Surrogate-model predictions

{"compound": "Pnma MoGe2(100) on P-3m1 BaMg2As2(10-11)", "method": "estimated r2SCAN+rVV10", "remark": "this method failed a lab check: work of separation", "interfacial work of separation [J/m²]": 1.06}
{"compound": "F-43m InP(111)B on P-3m1 SrZn2P2(0001)", "method": "estimated r2SCAN+rVV10", "interfacial work of separation [J/m²]": 1.15}
{"compound": "P-4m2 InGaAs2(001) [zincblende (100)] covered by Pm-3m KMgH3(110)", "method": "estimated r2SCAN+rVV10", "interfacial work of separation [J/m²]": 0.93}
{"compound": "P4/mbm Nb3B2(111) covered by C2/m Ta2Te3(20-1)", "method": "estimated r2SCAN+rVV10", "interfacial work of separation [J/m²]": 1.59}
{"compound": "Im-3m Na(100) covered by Pm-3m LaSn3(100)", "method": "estimated r2SCAN+rVV10", "interfacial work of separation [J/m²]": 0.93}
{"compound": "Pnma LaGaO3(100) on Fd-3m ZnAl2O4(110)", "method": "estimated r2SCAN+rVV10", "interfacial work of separation [J/m²]": 3.1}
{"compound": "Pm-3m ZrRh3(100) on Pnma BaCeO3(010)", "method": "estimated r2SCAN+rVV10", "remark": "this method failed a lab check: work of separation", "interfacial work of separation [J/m²]": 1.84}
{"compound": "TiN(110)/TiAl(101) interface", "method": "estimated r2SCAN+rVV10", "remark": "this method has passed no lab check, and failed one on pairs that react", "interfacial work of separation [J/m²]": 3.48}
{"compound": "Pm-3m TlCl(110) covered by Pbcn Rh2O3(100)", "method": "estimated r2SCAN+rVV10", "interfacial work of separation [J/m²]": 0.98}
{"compound": "Cmcm VB(010) on P63/mmc Be(0001)", "method": "estimated r2SCAN+rVV10", "interfacial work of separation [J/m²]": 4.67}
{"compound": "P63/mmc Zr2InN(0001) on Fm-3m Ag(110)", "method": "estimated r2SCAN+rVV10", "interfacial work of separation [J/m²]": 2.96}
{"compound": "Pm-3m TmAu(100) on Pbam Ti9Se2(010)", "method": "estimated r2SCAN+rVV10", "interfacial work of separation [J/m²]": 2.6}
{"compound": "P-4m2 InGaP2(100) [zincblende (110)] covered by Pm-3m YMg(100)", "method": "estimated r2SCAN+rVV10", "remark": "this method failed a lab check: work of separation", "interfacial work of separation [J/m²]": 2.35}
{"compound": "Fm-3m CaTe(100) covered by I4/m Ti4O5(001)", "method": "estimated r2SCAN+rVV10", "remark": "this method failed a lab check: work of separation", "interfacial work of separation [J/m²]": 0.85}
{"compound": "Fd-3m Fe3O4(111) covered by Fm-3m PrH2(111)", "method": "estimated r2SCAN+rVV10", "interfacial work of separation [J/m²]": 2.15}
{"compound": "F-43m BAs(100) covered by Im-3m W(100)", "method": "estimated r2SCAN+rVV10", "remark": "this method failed a lab check: work of separation", "interfacial work of separation [J/m²]": 4.34}
{"compound": "R-3m Cs2O(10-14) covered by Fm-3m HfN(100)", "method": "estimated r2SCAN+rVV10", "remark": "this method failed a lab check: work of separation", "interfacial work of separation [J/m²]": 1.01}
{"compound": "I-42d MgGeAs2(100) covered by Fm-3m Au(110)", "method": "estimated r2SCAN+rVV10", "remark": "this method failed a lab check: work of separation", "interfacial work of separation [J/m²]": 1.67}
{"compound": "P3121 AlAsO4(01-12) covered by I-42d SiO2(001)", "method": "estimated r2SCAN+rVV10", "interfacial work of separation [J/m²]": 2.28}
{"compound": "Pnma PtGe(001) on Pm-3m BaSnO3(100)", "method": "estimated r2SCAN+rVV10", "remark": "this method failed a lab check: work of separation", "interfacial work of separation [J/m²]": 1.53}
{"compound": "Fm-3m PbSe(100) covered by Pnma IrGe(001)", "method": "estimated r2SCAN+rVV10", "remark": "this method failed a lab check: work of separation", "interfacial work of separation [J/m²]": 1}
{"compound": "Pm-3m Sc3InN(110) covered by Cmcm HfGe2(001)", "method": "estimated r2SCAN+rVV10", "interfacial work of separation [J/m²]": 2.09}
{"compound": "Fd-3m ZnGa2O4(110) covered by F-43m BAs(110)", "method": "estimated r2SCAN+rVV10", "interfacial work of separation [J/m²]": 1.99}
{"compound": "P212121 Ag2SiO3(010) covered by Pm-3n V3Si(110)", "method": "estimated r2SCAN+rVV10", "remark": "this method failed a lab check: work of separation", "interfacial work of separation [J/m²]": 3.21}
{"compound": "Pnma GdScO3(100) covered by Fm-3m Co2MnGa(110)", "method": "estimated r2SCAN+rVV10", "remark": "this method failed a lab check: work of separation", "interfacial work of separation [J/m²]": 1.95}
{"compound": "R-3m PdCoO2(01-12) covered by Pbcn W2C(101)", "method": "estimated r2SCAN+rVV10", "interfacial work of separation [J/m²]": 3.14}
{"compound": "Fm-3m ZrO2(110) covered by Cmc21 Ge2ON2(110)", "method": "estimated r2SCAN+rVV10", "interfacial work of separation [J/m²]": 2.3}
{"compound": "P6/mmm SrAg5(11-21) on I4/mcm W5Si3(101)", "method": "estimated r2SCAN+rVV10", "interfacial work of separation [J/m²]": 2.71}
{"compound": "R-3c Ga2O3(01-12) covered by I41/a CaWO4(001)", "method": "estimated r2SCAN+rVV10", "interfacial work of separation [J/m²]": 1.66}
{"compound": "I-42d CuAlTe2(110) covered by F-43m NbRuSb(110)", "method": "estimated r2SCAN+rVV10", "interfacial work of separation [J/m²]": 1.87}
{"compound": "P63/mmc Ti2AlN(0001) on Fd-3m C(100)", "method": "estimated r2SCAN+rVV10", "remark": "this method failed a lab check: work of separation", "interfacial work of separation [J/m²]": 6.07}
{"compound": "P21/m ZrS3(001) covered by Pca21 ZrO2(110)", "method": "estimated r2SCAN+rVV10", "interfacial work of separation [J/m²]": 0.58}